Mn3Cr2Co4B12Mo9 in R-3m, #166 by ML-r²SCAN => reflectance at a wavelength of 650 nm 59.3 %
Rh2Au2In in C2/m by ML-r²SCAN => ρλ figure of merit along the worst transport axis 17.6 ×10⁻¹⁶ Ω m²
Y3CoAlS7 in P63 by ML-r²SCAN => density-of-states mass of conduction electrons 6.6 m_e
rubidium manganese fluoride Rb3MnF7 in P4/mbm, #127 by ML-r2SCAN+U => longitudinal wave speed cL 3.54 km s⁻¹
Zn2SiO4 in Pnma, N on O's site by ML-r2SCAN with HSE06 band edges (remark: further charges may be stable) => charge-state transition level (0/−) under the CBM 1.67 eV
K2Bi2Fe2O7 in P-3m1 by ML-r2SCAN shifted to the HSE06 gap => birefringence at 589 nm 0.084
Si2O3(OH)2 in C2, #5 by ML-r2SCAN + SOC => conduction band spin splitting parameter αc 0.0282 eV Å
sodium copper scandium chloride NaCu2ScCl6 in R-3, #148 by ML-r2SCAN+rVV10 => formation energy with SOC -1.66 eV per atom
niobium vanadium cobalt silicide NbV3Co4Si4 in P-43m, #215 by ML-r2SCAN shifted to the HSE06 gap => direct absorption edge (α = 10 μm⁻¹) 2.04 eV
intermetallic Al2FeSr in P4/mmm, #123 by ML-r²SCAN => logarithmic derivative of the magnetic moment with respect to volume 0.91
Ti (0001) [P63/mmc] grown on Nb5Si3 (110) [I4/mcm] by ML-r2SCAN+rVV10 => interfacial contact potential 0.52 eV
intermetallic BaTaPd2Sn2 in Pmn21, #31 by ML-r²SCAN => stiffness coefficient c33 115 GPa
Cu8Cr4Ge3O16 in P2/m, #10 by ML-r2SCAN+U => ΔE to next CB (same spin) 0.20 eV
Ba3Hf3Ga2SiC12 in P-6m2, #187 by ML-r²SCAN => stiffness coefficient c12 71 GPa
aluminum germanide Al5Ge in P3m1, #156 by ML-r²SCAN => interband contribution to ε2 at 3 eV 6.20
intermetallic Ca6Sr2RhAl in Fm-3m, #225 by ML-r²SCAN => cohesive energy per atom with spin-orbit coupling (SOC) 2.63 eV per atom
GaFe7Rh8O24 in P-1 by ML-r2SCAN+U => volumetric mass density 6.65 g/cm³
B17H14NOP in P-1, #2 by ML-r2SCAN + SOC => conduction-band spin splitting 0.0 meV
CaYTiAg6F15 in C2/c, #15 by ML-r²SCAN => effective LO phonon energy ħω_LO 36.4 meV
SrCa2ThZnF12 in I-4, #82 by ML-r²SCAN => mdh* 15.9 m_e
HfMnSi2 in Pbam, neutral Mn vacancy, Mn-rich by ML-r²SCAN => formation energy of the unrelaxed defect 2.29 eV
TeSe7N72 in P-1 by ML-r2SCAN + SOC => conduction band spin splitting parameter αc 0.0000 eV Å
VW3(PO4)6 in P1 by ML-r2SCAN+U => max. phonon frequency 1285 cm^-1
melt-quenched amorphous SiGeBON (15.5 at.% Si, 12.2 at.% Ge, 9.2 at.% B, 51.1 at.% O and 12 at.% N) by ML-r2SCAN+rVV10 (remark: a learned potential made the glass) => mean nearest-neighbour bond distance 1.658 Å